About these data: all values are estimated by a machine-learned model of the named method and are neither calculated nor measured. Some random noise has been added.

Using estimated r²SCAN, we find that the interface segregation energy (lowest-energy interface site minus semiconductor bulk site) for interstitial carbon at the junction of Ni3Ge and Si(100) (remark: an idealized interface) is -2.3 eV.
When an interface between Ti and Si(100) containing substitutional germanium on the Si site (remark: an idealized interface) is treated with estimated r²SCAN, the segregation energy per dopant atom is about -0.20 eV.
Within the estimated r²SCAN approximation, the minimum segregation energy (interface minus semiconductor interior, at the most favourable site) for interstitial iron at the Hf5Ge3/Si(110) interface (remark: an idealized interface) takes the value -3.3 eV.
For substitutional tellurium placed at the Zr3Si2-on-Ge(110) interface (remark: an idealized interface), the bulk-to-interface segregation energy expected from estimated r²SCAN is -2.5 eV.
Estimated r²SCAN predicts the dopant segregation energy for substitutional zinc on the Si site sitting between the Y5Ge3 film and the Si(100) surface (remark: an idealized interface) to be -2.4 eV.
The segregation energy (dopant energy at the best interface site minus that inside the semiconductor) for the Al0.7Ca0.3O1.35/SiGe3(001) heterointerface hosting the S_Si substitutional defect (remark: an idealized interface; a learned potential made the glass), according to estimated r²SCAN, is about -2.6 eV.
Estimated r²SCAN | the Ag (fcc)/Ge(100) interface with the gold interstitial (remark: an idealized interface) | interfacial segregation energy | -1.9 eV
Here the energy of segregation (dopant at the optimal interface site minus dopant in the semiconductor) for one arsenic atom in place of a host Si atom located at the SiGe(110)/PtSi boundary (remark: an idealized interface) is given by estimated r²SCAN as -0.8 eV.
Turning to the sulfur interstitial at the junction of Ca5Ge3 (relaxed from COD 1525750) and SiGe(110) (remark: an idealized interface), the estimated r²SCAN interfacial segregation energy (energy at the preferred interface site, taking the semiconductor interior as zero) amounts to about -3.3 eV.
Evaluating the bulk-to-interface transfer energy (dopant energy at the best interface site minus that in the semiconductor) for the H_i defect placed at the Pt3Si (cementite type)-on-SiGe(100) interface (remark: an idealized interface) with estimated r²SCAN gives about -1.6 eV.
For tellurium substituting for Si in the interfacial region of ErBi/Si(111) (remark: an idealized interface), the segregation energy (energy change on moving the dopant from inside the semiconductor to its most stable interface site) at the estimated r²SCAN level of theory is about -2.13 eV.
For a system consisting of substitutional arsenic on the Ge site at the plane of contact between Ru and Ge(110) (remark: an idealized interface), the estimated r²SCAN segregation energy (final minus initial energy as the dopant leaves the semiconductor interior for the best interface site) is about -1.1 eV.
For reference, the estimated r²SCAN segregation energy (minimum dopant energy over interface sites minus its energy within the semiconductor) for one titanium atom in an interstitial position at the interface that Si(111) forms with TiAl3 (remark: an idealized interface) is -2.0 eV.
The estimated r²SCAN prediction for the interfacial dopant segregation energy of an extra iron atom between lattice sites at the Si(111) face beneath a layer of PdGe (MnP type) (remark: an idealized interface) is -1.58 eV.
With the estimated r²SCAN functional, the bulk-to-interface transfer energy (dopant energy at the best interface site minus that in the semiconductor) for the Be5Au/Si(100) interface with a single fluorine interstitial (remark: an idealized interface) works out to about -2.16 eV.
If estimated r²SCAN is used for vanadium at an interstitial site at the interface of Pd2Si on Ge(111) (remark: an idealized interface), the resulting segregation energy (final minus initial energy as the dopant leaves the semiconductor interior for the best interface site) is -2.68 eV.
With exchange and correlation described by estimated r²SCAN, the segregation energy per dopant atom for an interstitial iron atom at the boundary between Ge(110) and a film of Ti5Si3 (Mn5Si3 type) (remark: an idealized interface) is -3.1 eV.
